Estimated by a model fitted to DFT

When Cu3Au(111) on ZnGa2O4(001) (spinel structure) is calculated with estimated r2SCAN+rVV10 (remark: this method failed a lab check: a work of adhesion's change between two substrates), the work of separation is 1.16 J/m².
We ran estimated r2SCAN+rVV10 on P-4m2 AlInP2(001) [zincblende (100)] on I4/mmm OsAl2(110) and found that its work of separation is 1.65 J/m².
When Pmc21 ScAlN2(010) [wurtzite (10-10)] on P4/nmm Ba2OTe(001) is calculated with estimated r2SCAN+rVV10, the work of separation is 1.29 J/m².
We ran estimated r2SCAN+rVV10 on a film of Ti2N (110) on AgBr (111) (remark: this method failed a lab check: work of separation) and found that its work of separation is 2.82 J/m².